Calculated results with some random noise added

With approximate HSE06, we obtain for F on O's site next to N on O's site in θ-Al2O3 a pair binding energy at total charge +1 of -0.04 eV. With approximate HSE06, we obtain for interstitial K in low quartz (SiO2) (remark: the host may rearrange around K_i(-1)) a (+1/-1) level measured from the valence band maximum of 6.45 eV. Calculations on an extra, interstitial N atom next to an O atom at an interstitial site in 4H-SiC with approximate HSE06 (remark: N_i–O_i can rearrange into a lower defect; N_i can rearrange into a lower defect) yield an association energy for N_i(+1) + O_i(+1) → N_i–O_i(+2) of 2.11 eV. Calculations on the nearest-neighbour configuration of Si on the Ga sublattice and the O monovacancy in β-Ga2O3 with approximate HSE06 (remark: Si_Ga–v_O(+3) has rearranged away from the named sites) yield an energy gain upon Si_Ga(+1) + v_O(+2) → Si_Ga–v_O(+3) of -0.65 eV. Calculations on Zr occupying one Hf site paired with C on the O sublattice at nearest-neighbour distance in monoclinic HfO2 (P21/c) with approximate HSE06 (remark: C_O–Zr_Hf(+6) has rearranged away from the named sites; C_O–Zr_Hf(+6) may not be converged) yield a transition level below conduction band (+6/+4) of 4.1 eV. With approximate HSE06, we obtain for a single N atom replacing O paired with P occupying one Si site at nearest-neighbour distance in zircon, ZrSiO4 (remark: N_O–P_Si(+5) may not be converged; the host may rearrange around N_O–P_Si(+3); the host may rearrange around N_O–P_Si(+5)) a E_C − ε(+5/+3) of 5.84 eV. Calculations on a silicon atom occupying a hafnium site paired with a vacancy on the hafnium site in HfSiO4 (I41/amd) with approximate HSE06 yield a transition level above valence band (0/-1) of 1.35 eV. Calculations on migration of interstitial Na in YF3 (Pnma) (orthorhombic, charge +1) with approximate r2SCAN yield a kinetic barrier to long-range diffusion (along [0 1 0]) of 0.84 eV. Calculations on the nearest-neighbour pair of Zn on the Al sublattice and a single Ca atom replacing Al in wurtzite AlN (P63mc) with approximate HSE06 yield a complex binding energy with E_F at mid-gap of -0.46 eV. Calculations on the 1NN complex of the Sn-on-In substitution with one O atom in place of a host P atom in zinc-blende InP with approximate HSE06 yield an energy gain upon O_P(0) + Sn_In(+1) + e⁻ → O_P–Sn_In(0) of 1.3 eV. With approximate HSE06, we obtain for W occupying one Mo site paired with substitutional F on the S site at nearest-neighbour distance in molybdenite (MoS2) (P63/mmc) a binding energy (positive if they attract) (F_S(0) + W_Mo(0) → F_S–W_Mo(0)) of 0.25 eV. With approximate HSE06, we obtain for the Y-on-Zr substitution and the V_O defect side by side in monoclinic ZrO2 a complex binding energy, Y_Zr(-1) + v_O(+1) → Y_Zr–v_O(0) of 0.55 eV.